glassy Y0.85Ta0.09B0.06 by ML-DFT (r2SCAN) (remark: a learned potential made the glass; the modulus is about 15% above a fully relaxed glass's) → elastic modulus 40 GPa
TiAlN2 (space group P4/mmm, #123), N vacancy hopping, path: the easiest by ML-r²SCAN on a learned potential's paths → Em 2.8 eV
AlZn2AgS4 (space group I-4, #82) by ML-hybrid DFT (HSE06) → estimated VBM–CBM gap 3.1 eV
InAgRu (space group F-43m, #216) by ML-DFT (r2SCAN) → estimated VBM–CBM gap 0.0 eV
AlGa3TeP2Se (space group P-1) by ML-DFT (r2SCAN) → hole effective mass 0.6 mₑ
AlSb/Cd0.3125Mg0.6875Se on InAs(001) by ML-HSE06 with spin–orbit coupling (remark: this method failed a lab check) → band offset CBM(Cd0.3125Mg0.6875Se) − CBM(AlSb) -0.7 eV
Mg0.375Cd0.125Zn0.5O/In0.125Al0.875N on ZnO(0001) by ML-HSE06 with spin–orbit coupling (remark: this method failed a lab check) → band offset VBM(Mg0.375Cd0.125Zn0.5O) − VBM(In0.125Al0.875N) 0.1 eV
TiZr2C3 (space group C2/m, #12) by ML-DFT (r2SCAN) → bulk modulus B0 239 GPa
FeMnB6 (space group Cm, #8) by ML-DFT (r2SCAN) → electrical resistivity at 300 K 42 micro-ohm cm
Sr2TaO7P (space group Cm, #8) by ML-DFT (r2SCAN) → hole effective mass 5 mₑ
Cs3GaF6 (space group R3) by ML-DFT (r2SCAN) (remark: without LO-TO splitting) → maximum zone-center phonon frequency (no LO-TO splitting) 495 cm-1
Ta2Ni2Ir3Ru2Pt2Au (space group P-6m2) by ML-DFT (r2SCAN) → E_f -0.3 eV per atom